rhombohedral Bi2GeTe4(0001)/tetragonal CoF2(100) junction | ML-r²SCAN+rVV10 with HSE06 band edges | valence band step from the substrate to the film 2.64 eV
Ta3Bi10B20 in I-43m | ML-r2SCAN meta-GGA | bulk modulus 66 GPa
La3Ga5NbO14 in C2, (3 1 0) surface plane | ML-r2SCAN meta-GGA | IP 3.89 eV
SnYCuTe3 in Pnma | ML-HSE06 hybrid DFT | predicted bandgap 1.17 eV